Task: estimate the ML-r2SCAN shifted to the HSE06 gap + SOC result for BiCl$_6$CsK$_2$ [C2/c, No. 15].
Answer: optical birefringence (λ → ∞) 0.0182

Task: estimate the ML-r2SCAN+rVV10 shifted to the HSE06 gap result for BSe$_3$Tl$_3$ [P2$_1$/m, No. 11].
Answer: optical birefringence (λ → ∞) 0.38

Task: estimate the ML-r2SCAN+rVV10 shifted to the HSE06 gap result for Cl$_5$Cs$_4$Tl [I4/m, No. 87].
Answer: optical birefringence (λ → ∞) 0.0057

Q: What does ML-r2SCAN shifted to the HSE06 gap + SOC give for cadmium dibromide (CdBr$_2$) [R-3m, No. 166]?
A: The optical birefringence (λ → ∞) is 0.032.

Q: What does ML-r2SCAN+rVV10 shifted to the HSE06 gap give for BrH$_{17}$N$_2$O$_8$ [P2$_1$, No. 4]?
A: The optical birefringence (λ → ∞) is 0.0256.

Q: What does ML-r2SCAN+rVV10 shifted to the HSE06 gap give for Bi$_4$S$_7$Sn [P-3m1, No. 164]?
A: The optical birefringence (λ → ∞) is 0.248.

Q: What does ML-r2SCAN shifted to the HSE06 gap give for CsFeH$_{11}$Mg$_3$Sr [R3m, No. 160]?
A: The optical birefringence (λ → ∞) is 0.0242.

Q: What does ML-r2SCAN+rVV10 shifted to the HSE06 gap give for C14H11N3O2S [P-1]?
A: The optical birefringence (λ → ∞) is 0.49.

Q: What does ML-r2SCAN shifted to the HSE06 gap give for CuLaSeTe [P2$_1$/c, No. 14]?
A: The optical birefringence (λ → ∞) is 0.172.

Q: What does ML-r2SCAN shifted to the HSE06 gap give for CaCu$_2$O$_4$Sr [Amm2, No. 38]?
A: The optical birefringence (λ → ∞) is 0.81.

Task: estimate the ML-r2SCAN+rVV10 shifted to the HSE06 gap result for B$_4$Cl$_{16}$KRbTl$_2$ [Pnnm, No. 58].
Answer: optical birefringence (λ → ∞) 0.0087

Task: estimate the ML-r2SCAN+rVV10 shifted to the HSE06 gap result for AlNa$_3$Te$_3$ [P2$_1$/c, No. 14].
Answer: optical birefringence (λ → ∞) 0.037